Estimated by a model fitted to DFT

crystal & theory & remark & result \\
\hline
H-phase Ti2AlN (10-10) on top of tetragonal NbRu (101) & ML-predicted r2SCAN+rVV10 & - & ideal work of separation (W_sep) 3.07 J/m^2 \\
Fe2P-type Pd2Si (10-10) on top of body-centered cubic Nb (110) & ML-predicted r2SCAN+rVV10 & - & ideal work of separation (W_sep) 4.04 J/m^2 \\
hexagonal SrPd5 (10-10) on top of cubic SrF2 (110) & ML-predicted r2SCAN+rVV10 & this method failed a lab check: work of separation & ideal work of separation (W_sep) 0.59 J/m^2 \\
rhombohedral NaYS2 (10-14) on top of cubic AlP (110) & ML-predicted r2SCAN+rVV10 & - & ideal work of separation (W_sep) 0.79 J/m^2 \\
trigonal Sb2Te (0001) on top of α-W (110) & ML-predicted r2SCAN+rVV10 & - & ideal work of separation (W_sep) 2.04 J/m^2 \\
rhombohedral InSe (0001) on top of TiO2 (100) [P4_2/mnm] & ML-predicted r2SCAN+rVV10 & - & ideal work of separation (W_sep) 0.2 J/m^2 \\
R-3m PdCoO2(0001) on Fm-3m ZrO2(110) & ML-predicted r2SCAN+rVV10 & this method failed a lab check: work of separation & ideal work of separation (W_sep) 2.53 J/m^2 \\
A15 Nb3Au (111) on top of hexagonal Ru7B3 (0001) & ML-predicted r2SCAN+rVV10 & - & ideal work of separation (W_sep) 5.62 J/m^2 \\
P63/mmc Nb2AlC(0001) on Fm-3m CaS(100) & ML-predicted r2SCAN+rVV10 & this method failed a lab check: work of separation & ideal work of separation (W_sep) 1.4 J/m^2 \\
I4/mcm Pt3Ge(101) on Fm-3m Co2MnGa(110) & ML-predicted r2SCAN+rVV10 & - & ideal work of separation (W_sep) 3.73 J/m^2 \\
R-3m BaNiF6(11-20) on Pnma SnSe(100) & ML-predicted r2SCAN+rVV10 & - & ideal work of separation (W_sep) 0.79 J/m^2 \\
orthorhombic Nb2B3 (010) on top of tetragonal AgAlS2 (110) & ML-predicted r2SCAN+rVV10 & this method failed a lab check: work of separation & ideal work of separation (W_sep) 2.18 J/m^2 \\
Cu (111)/wurtzite-structured ZnO (11−20) & ML-predicted r2SCAN+rVV10 & this method failed a lab check: a work of adhesion's change between two substrates & separation work 1.41 J/m^2 \\
α-W (110) on top of chalcopyrite AgGaTe2 (110) & ML-predicted r2SCAN+rVV10 & this method failed a lab check: work of separation & ideal work of separation (W_sep) 2.14 J/m^2 \\
trigonal Ag2BaS2 (10-11) on top of cubic PbS (100) & ML-predicted r2SCAN+rVV10 & - & ideal work of separation (W_sep) 0.66 J/m^2 \\
trigonal PtSe2 (0001) on top of rhombohedral RbHoO2 (10-11) & ML-predicted r2SCAN+rVV10 & this method failed a lab check: work of separation & ideal work of separation (W_sep) 0.34 J/m^2 \\
CsCl-type TiRe (110) on top of rhombohedral MgTiO3 (01-12) & ML-predicted r2SCAN+rVV10 & this method failed a lab check: work of separation & ideal work of separation (W_sep) 2.16 J/m^2 \\
P-6m2 MoC(11-20) on P-3m1 PtTe2(0001) & ML-predicted r2SCAN+rVV10 & - & ideal work of separation (W_sep) 1.45 J/m^2 \\
Pnma SrZnO2(001) on Fm-3m CdF2(111) & ML-predicted r2SCAN+rVV10 & - & ideal work of separation (W_sep) 1.82 J/m^2 \\
P63/mmc RhTe(10-10) on Im-3m W(110) & ML-predicted r2SCAN+rVV10 & - & ideal work of separation (W_sep) 2.97 J/m^2 \\
Pb (111)/caesium chloride-structured RuSi (110) & ML-predicted r2SCAN+rVV10 & this method has passed no lab check, and failed one on pairs that react & separation work 1.52 J/m^2 \\
C11b TaNi2 (001) on top of CrB-type TaB (001) & ML-predicted r2SCAN+rVV10 & - & ideal work of separation (W_sep) 5.33 J/m^2 \\
ζ-Fe2N-type W2C (111) on top of monoclinic Te2O5 (100) & ML-predicted r2SCAN+rVV10 & this method failed a lab check: work of separation & ideal work of separation (W_sep) 3.63 J/m^2 \\
hexagonal Zn (0001) on top of WC-type ZrTe (10-10) & ML-predicted r2SCAN+rVV10 & - & ideal work of separation (W_sep) 0.58 J/m^2 \\